Compound	Symmetry	Case	Theory	Ionization potential [eV]
(100) orthorhombic cesium sulfide CsS3 surface	Aea2	from the bulk band edges	ML-HSE06	4.8
(110) cubic scandium molybdenum fluoride ScMoF6 surface	Fm-3m	from the bulk band edges	ML-r2SCAN+U	8.0
rhombohedral Bi2(SO4)3 (bismuth sulphate)	R-3	(10-14) face, from the bulk band edges	ML-HSE06	8.5
(11-2) monoclinic cesium barium niobium oxide Cs2BaNb2O7 surface	C2/m	from the bulk band edges	ML-r²SCAN	5.0